ML estimates for real and hypothetical materials:

With ML-r²SCAN+rVV10, we obtain for Sc$_{12}$Cu$_5$Ni$_{12}$Te$_3$S$_3$ (space group #215) a shear modulus of 53 GPa.
Calculations on the cubic Li$_3$Sb(110)/cubic SrTiO$_3$(110) interface with ML-r²SCAN+rVV10 (remark: this method failed a lab check) yield a work of separation W$_{sep}$ of 1.4 J m⁻².
With ML-r²SCAN+rVV10 with HSE06 band edges, we obtain for a Cr(110) contact to ML ZrS$_2$ (remark: this method failed a lab check) an n-type Schottky barrier of 0.6 eV.
Calculations on the (40-1) surface of La3Zn2Ge4 (space group C2/m) with ML-r2SCAN yield a work function of 3.5 eV.
With ML-r2SCAN, we obtain for the AlHfC$_2$(10-14) surface (space group #166) a r²SCAN ΔE$_{ads}$(F) of -1.3 eV.
Calculations on La$_2$Y$_3$Ir$_2$ (space group #12) with ML-r²SCAN, quasi-harmonic to first order yield a r²SCAN orientation-averaged coefficient of linear thermal expansion at 300 K of 10 ppm/°C.
Calculations on monolayer ZrNCl on W(111) with ML-r²SCAN+rVV10 with HSE06 band edges (remark: this method failed a lab check) yield an n-type Schottky barrier of -0.1 eV.
With ML-r2SCAN, we obtain for a ZrGe$_2$/α-Ga$_2$O$_3$(0001) stack an interface energy E$_{int}$ of -2.4 J m⁻².
Calculations on Ra$_2$Sr$_6$H$_9$I$_3$Br$_4$ (space group #2) with ML-r2SCAN yield a shear modulus of 14 GPa.
Calculations on CsPd$_3$SnBi$_4$ (space group #191) with ML-r2SCAN yield a bulk modulus of 28 GPa.
With ML-r²SCAN and r²SCAN+rVV10, we obtain for In$_8$CAs$_7$HS$_{31}$ (space group #1) a static dielectric constant κ of 9.
With ML-r2SCAN, we obtain for Ac$_5$V$_7$Zn$_7$Sn$_4$ (space group #25) a predicted VBM–CBM gap of 0.0 eV.